Estimates, from a fitted model

As for Ba2.85Cr0.15Sb2S7, its ML-estimated band gap is 2.00 electron volts.

Panel (b): Ag2.95SbSe3.94Ti0.06, room-temperature ML-estimated band gap 0.72 electron volts.

Slide 4: KFeI3 at a glance
ML-estimated bandgap: 2.3 electronvolts

Ir4H2BS3 (room temperature) — ML-estimated band gap: 1.38 eV